Crystal & Space group & Case & Method & Remark & Result \\
\hline
Ba2InO3Cl & P4/nmm, no. 129 & temperature: 300 & ML-r²SCAN & - & mean lattice thermal conductivity with one isotope of each element at 300 K by the Boltzmann equation in r2SCAN 1.92 W/(m K) \\
NbNiRuAl & F-43m, no. 216 & - & ML-r²SCAN & without LO-TO splitting & highest zone-center phonon 310 cm-1 \\
a-Ge44Si12As3Te41 & - & - & ML-r2SCAN with HSE06's shift & a learned potential made the glass; this method failed a lab check & predicted Tauc gap 0.50 eV \\
CaIn4Se7 & C2 & - & ML-r²SCAN & - & electronic permittivity 5.94 \\
Mn3Cr9Si4 & Pm, no. 6 & (11-1) face & ML-RPBE & - & adsorption energy of C by RPBE 1.23 eV \\
LiYS2 & R-3m, no. 166 & - & ML-HSE & - & electronic permittivity 5.08 \\
ordered MnSe0.75S0.25 & Pmn2_1, no. 31 & (120) face & ML-r2SCAN+rVV10 & - & surface energy 0.57 J/m2 \\
Ti3Ru4Ge & Pmmm, no. 47 & neutral point defect Va_Ru, Ru-rich growth conditions & ML-r²SCAN & - & formation energy 1.92 eV \\
C2MnV3(PO4)6 & P1, no. 1 & - & ML-HSE & - & predicted band gap 1.62 eV \\
P31c Si3N4(10-10) on P63/mmc MoTe2(0001) & - & - & ML-r2SCAN+rVV10 with HSE06 band edges & - & valence offset (film less substrate) -0.94 eV \\
CaNb2O4 & Pbcm & N on O's site & ML-r2SCAN with HSE06 band edges & further charges may be stable & transition level above valence band (0/-1) 0.05 eV \\
junction between BaxPb1−xZrO3 (x = 0.5) and Ba0.5Sr0.5Hf0.75Sn0.25O3 on a (001) KNb0.75Sb0.25O3 substrate & - & - & an ML model of a dielectric-dependent hybrid with spin–orbit coupling & this method failed a lab check & electron barrier from the first layer into the second 1.39 eV \\
KBi2CuS4 & Cmc2_1, no. 36 & point defect Sn_Bi & ML-r2SCAN with HSE06 band edges & further charges may be stable & transition level above valence band (+1/0) 0.66 eV \\
La16Si4Te6AsS5 & P2/m, no. 10 & - & ML-r2SCAN+rVV10 & - & bulk modulus 66 GPa \\
TaIrAuAl & P4/nmm, no. 129 & (001) face & ML-r²SCAN & - & surface energy 1.18 J/m2 \\
Ti in Co at 900 K & - & - & ML-r²SCAN & - & free energy of segregation to grain boundaries -0.34 eV \\
Ba3Hf8N12 & P-3m1, no. 164 & (0001) face & ML-r²SCAN & - & work function 2.70 eV \\
CaPd4CuSn2 & R-3m, no. 166 & (10-11) face & ML-r²SCAN & - & surface energy 1.03 J/m2 \\
ZnNiF4 & C2/c & - & ML-r²SCAN & - & electron effective mass 0.53 m_e \\
YTa & Cmmm, no. 65 & - & ML-r²SCAN & - & shear modulus 32.2 GPa \\
CoAgPdRh & P2/m, no. 10 & (110) face & ML-r²SCAN & - & work function 4.68 eV \\
amorphous P12Si5Se83 & - & - & ML-r²SCAN & a learned potential made the glass & static dielectric constant 8.8 \\
Zr2Ti4In3 & C2/m, no. 12 & (010) face & ML-r²SCAN & - & surface energy 1.53 J/m2 \\
dolomite-type MgSn(BO3)2 & - & (10-14) face, from the bulk band edges & ML-r2SCAN+U & - & ionization potential 8.17 eV \\